compound; space group; system; theory; remark; result
amorphous Fe–B (93 at.% Fe and 7 at.% B); -; -; ML-r2SCAN; "a learned potential made the glass; the modulus is about 15% above a fully relaxed glass's"; Young's modulus 150 GPa
TiN(001) on SrHfO3(001) (orthorhombic perovskite structure); -; -; ML-r2SCAN+rVV10 with HSE06 band edges; -; Ec − EF at the interface 1.29 eV
amorphous In–P (17 at.% In and 83 at.% P); -; -; ML-r2SCAN with HSE06's shift; "a learned potential made the glass; this method failed a lab check"; predicted Tauc band gap 1.56 eV
Y2MgGaAsS4; R3m; As vacancy, in the growth that favours it most; ML-r2SCAN with HSE06 band edges; further charges may be stable; E_form (EF at midgap) 1.39 eV
amorphous Ge59Te41; -; -; ML-r2SCAN+rVV10; a learned potential made the glass; Young's modulus 37.3 GPa
junction between Si₁₋ₓGeₓ (x = 0.34375) and Si₁₋ₓGeₓ (x = 0.25) grown on Ge(001); -; -; ML-HSE06 + SOC; this method failed a lab check; conduction band lineup (Si₀.₇₅Ge₀.₂₅ measured from Si₀.₆₅₆₂₅Ge₀.₃₄₃₇₅) -0.09 eV
Tc₂Pd₂Ti; P4/mmm; (001) facet; ML-r2SCAN; -; work function φ 4.53 eV
W₆NbMnSr₂₄N₃₂; Cm; -; ML-DD-RSH-CAM with spin-orbit coupling; -; predicted Eg 2.49 eV
amorphous ZrO₂ covered by crystalline Mo₃Mg; -; -; ML-r2SCAN; a learned potential made the glass; unrelaxed work of separation 2.74 J/m²
MgZr12AlAg14; C2; (001) surface; ML-r2SCAN; -; work function φ 3.94 eV
Sc₃YO₆; Ia3̄; Mg substitutional on Sc (Mg_Sc); ML-HSE06; further charges may be stable; acceptor ionization energy (0/-) 0.68 eV
Bi₅La₈Sb; I4̄; (100) facet; ML-RPBE; -; Ead of H using RPBE -0.76 eV
calcium metal; Fm3̄m; dilute Zn impurity; ML-r2SCAN; -; E_sol relative to the pure solute element 0.21 eV
C11H12ClNO4S; P-1; (100) surface; ML-r2SCAN; -; ionisation energy 5.73 eV
VNbAlO₆; P4₂nm; -; ML-HSE06; -; electronic part of the relative permittivity (εel) 5.45
PdCoO₂(0001) (R3̄m) on top of LaSF(001) (P4/nmm); -; -; ML-r2SCAN+rVV10; this method failed a lab check; W_sep 2.53 J/m²
Li(100) (Im3̄m) on top of Ni₂Si(001) (Pnma), lattice match 3; -; -; ML-r2SCAN+rVV10; this method failed a lab check; W_sep 2.50 J/m²
Cu₆In₅; Immm; (110) facet; ML-r2SCAN; -; specific surface energy 0.79 J/m²
Nb₂Se₃(101̄) (P2₁/m) on top of BN(110) (F4̄3m); -; -; ML-r2SCAN+rVV10; this method failed a lab check; W_sep 0.31 J/m²
PtSb on GaAs(110); -; -; ML-r2SCAN with HSE06 band edges; this method failed a lab check; Ec − EF at the interface 0.77 eV
sodium magnesium orthophosphate; R3; -; ML-r2SCAN; -; hole effective mass mp* 12.2 mₑ
Al₃Ac₂Si; Pmm2; -; ML-r2SCAN; -; shear modulus 51 GPa
Sr2CaPN; P4/mmm; (111) surface; ML-r2SCAN; -; ionisation energy 2.13 eV
BiZn₂La₂; I4/mmm; neutral La vacancy defect (Vac_La), La-rich; ML-r2SCAN; -; defect formation enthalpy ΔHf 2.43 eV
Ir₈MgSr₃; Cm; -; ML-HSE06; -; predicted Eg 0.00 eV
BaGaBO₃F₂; P6₃/m; Dy substitutional on Ba (Dy_Ba); ML-r2SCAN with HSE06 band edges; "further charges may be stable; 4f levels left out"; donor level (+/0) above Ev 5.71 eV
NiV₄P₆O₂₄; P1̄; -; ML-r2SCAN+U; -; me* 16.8 mₑ
413 MAX phase AlTi₄N₃; -; -; ML-r2SCAN; without LO-TO splitting; highest optical phonon frequency at Γ 618 cm-1
amorphous Al-Si-B-O-N (cation ratio Al:Si:B = 65:25:10, N/(N+O) = 0.34); -; -; ML-r2SCAN with HSE06's shift; "a learned potential made the glass; this method failed a lab check"; predicted Tauc band gap 5.11 eV
Pb₃TlNaK₂F₁₂; P2₁/c; -; ML-r2SCAN; -; hole effective mass mp* 5.0 mₑ
orthorhombic perovskite-type LaInO₃(010) with a Tl(0001) overlayer; -; -; ML-r2SCAN+rVV10 with HSE06 band edges; -; Ec − EF at the interface 1.70 eV
BePd₄Si₃; Pm; -; ML-r2SCAN; -; K0 166 GPa